Estimated by a model fitted to DFT

Fd-3m ZrMo2(110) on P63/mmc Mg(0001) was studied in surrogate r2SCAN+rVV10, where its work per unit area to separate the interface into two free surfaces equals 2.7 J/m^2.

Within surrogate r2SCAN+rVV10, Ir$_{3}$Si(101)/ZrGe$_{2}$(010) is found to have a work per unit area to separate the interface into two free surfaces of 3.9 J/m^2.

P6222 NbGe2(0001) on P-6m2 TaN(11-20) was studied in surrogate r2SCAN+rVV10, where its work per unit area to separate the interface into two free surfaces equals 3.5 J/m^2.

P-31c Ti3O(10-10) on I-42d SiO2(001) was studied in surrogate r2SCAN+rVV10 (remark: this method failed a lab check: work of separation), where its work per unit area to separate the interface into two free surfaces equals 3.4 J/m^2.

FeRh(100)/Ca$_{2}$Ge(100) was studied in surrogate r2SCAN+rVV10 (remark: this method failed a lab check: work of separation), where its work per unit area to separate the interface into two free surfaces equals 2.3 J/m^2.

Within surrogate r2SCAN+rVV10, CaAgAs(0001)/RbNdS$_{2}$(0001) is found to have a work per unit area to separate the interface into two free surfaces of 0.7 J/m^2.

Within surrogate r2SCAN+rVV10, Nb$_{3}$Au(110)/TiSi(110) is found to have a work per unit area to separate the interface into two free surfaces of 4.8 J/m^2.

Within surrogate r2SCAN+rVV10, AlTaO$_{4}$(010)/Li$_{2}$AgSb(100) is found to have a work per unit area to separate the interface into two free surfaces of 1.4 J/m^2.

HgIn(10$\bar{1}$4)/CoSn(20$\bar{2}$1) was studied in surrogate r2SCAN+rVV10, where its work per unit area to separate the interface into two free surfaces equals 1.7 J/m^2.

RbLaS2 (10-14) covered by ZrMo2 (110) was studied in surrogate r2SCAN+rVV10 (remark: this method failed a lab check: work of separation), where its work per unit area to separate the interface into two free surfaces equals 1.5 J/m^2.

TiTe$_{2}$(0001)/MoSe$_{2}$(0001) was studied in surrogate r2SCAN+rVV10 (remark: this method failed a lab check: work of separation), where its work per unit area to separate the interface into two free surfaces equals 0.3 J/m^2.

NbGa$_{3}$(001)/Sb$_{2}$Te(0001) was studied in surrogate r2SCAN+rVV10, where its work per unit area to separate the interface into two free surfaces equals 1.2 J/m^2.

MgPd(100)/CuS(0001) was studied in surrogate r2SCAN+rVV10, where its work per unit area to separate the interface into two free surfaces equals 2.2 J/m^2.

Within surrogate r2SCAN+rVV10, HfB$_{2}$(10$\bar{1}$1)/Mo$_{3}$B$_{2}$(100) is found to have a work per unit area to separate the interface into two free surfaces of 4.4 J/m^2.

NbB(010)/Tc(10$\bar{1}$1) was studied in surrogate r2SCAN+rVV10, where its work per unit area to separate the interface into two free surfaces equals 5.2 J/m^2.

NiGe(001)/ScB$_{12}$(100) was studied in surrogate r2SCAN+rVV10, where its work per unit area to separate the interface into two free surfaces equals 2.5 J/m^2.

LuPd(100)/Ta$_{2}$Ni(110) was studied in surrogate r2SCAN+rVV10, where its work per unit area to separate the interface into two free surfaces equals 3.9 J/m^2.

Within surrogate r2SCAN+rVV10, RbN$_{3}$(001)/RuSb$_{2}$(010) is found to have a work per unit area to separate the interface into two free surfaces of 0.7 J/m^2.

tetragonal YSi$_{2}$(001)/Ir$_{2}$Si(100) was studied in surrogate r2SCAN+rVV10, where its work per unit area to separate the interface into two free surfaces equals 5.2 J/m^2.

LaPt$_{2}$(111)/Ge(100) was studied in surrogate r2SCAN+rVV10 (remark: this method failed a lab check: work of separation), where its work per unit area to separate the interface into two free surfaces equals 2.4 J/m^2.

Ba$_{2}$PCl(0001)/trigonal La$_{2}$O$_{3}$(01$\bar{1}$1) was studied in surrogate r2SCAN+rVV10, where its work per unit area to separate the interface into two free surfaces equals 0.3 J/m^2.

Au$_{2}$O$_{3}$(010)/Cs$_{2}$PbCl$_{6}$(110) was studied in surrogate r2SCAN+rVV10, where its work per unit area to separate the interface into two free surfaces equals 0.7 J/m^2.

InTe(110)/AgInSe$_{2}$(101) was studied in surrogate r2SCAN+rVV10 (remark: this method failed a lab check: work of separation), where its work per unit area to separate the interface into two free surfaces equals 0.5 J/m^2.

Within surrogate r2SCAN+rVV10, W$_{2}$B(101)/ZrSi$_{2}$(010) is found to have a work per unit area to separate the interface into two free surfaces of 4.9 J/m^2.